ML estimates for materials that may not exist (not first-principles results):

* Al0.5Ga0.5As/AlP on GaP0.9375Sb0.0625(110): ML-HSE06+SOC (remark: this method failed a lab check) CBM of AlP relative to Al0.5Ga0.5As -0.25 eV